Approximate values from a learned model for materials that may not exist (not calculations):

Within ML-r²SCAN+rVV10, cubic yttrium phosphide (100) on tantalum hemicarbide (0001) [P-31m] is found to have a CPD of -0.95 eV.

Within ML-r²SCAN+rVV10, Ba4N4Sb [#5] is found to have a product of resistivity and electron mean free path along the most favourable axis of 103 ×10⁻¹⁶ Ω m².

A neutral vacant O site in BaFe4Mn4O24Sr7 [#160] was studied in ML-r²SCAN+U, where its change in net magnetic moment per vacancy equals 2.051 μ_B.

Al12In3Zn [#123] was studied in ML-r2SCAN, where its longitudinal speed of sound equals 4.94 km s⁻¹.

As2Ga3Sc3Zn [#189] was studied in ML-r2SCAN, where its reflectance at 450 nm equals 54.0 %.

Al8CaMg3 [#156] was studied in ML-r2SCAN, where its Young's modulus equals 79 GPa.

Within ML-r²SCAN with spin–orbit coupling, Br3CaH4N [#173] is found to have a spin splitting ΔCB of 0.0 meV.

Within ML-r2SCAN, CaPd6Ti [#123] is found to have a formation energy with SOC of -0.59 eV atom⁻¹.

Br3KLiNa [#11] was studied in ML-HSE06, where its estimated minimum vertical gap between the valence and conduction bands equals 5.47 eV.

Within ML-r²SCAN+U, GaO6Ta2Zn [#1] is found to have a transverse sound velocity of 2.48 km s⁻¹.

Si4TaV4 [#12] was studied in ML-r2SCAN, where its magnetization M equals 0.001 μB per atom.

Br4O3 (01-111) [#166] was studied in ML-r²SCAN+rVV10, where its direction-averaged surface stress (tensile positive) equals 0.02 N/m.

Within ML-r2SCAN, CScSn2Y3 [#71] is found to have an average interband ε₂ between 800 and 2500 nm of 18.7.

Within ML-r²SCAN+rVV10, a-ZrHfO$_x$N$_y$ (Zr:Hf = 72:28, O:N = 70:30) (remark: a learned potential made the glass) is found to have an average cation coordination number of 6.17.

AlCs2I6Y [#1] was studied in ML-r²SCAN+rVV10, where its estimated band-gap energy (incl. SOC) equals 2.50 eV.

Within ML-r2SCAN, sodium orthophosphate (Na3PO4) [#218] (evaluated at temperature T = 300 K) is found to have a median phonon lifetime (heat-carrying modes) of 2.44 ps.